compound & symmetry & functional & daylight transmittance of a 10 nm film [%] \\
\hline
Nb$_3$PtSn$_3$Sr$_3$ & P3m1 & ML-r²SCAN & 26.6 \\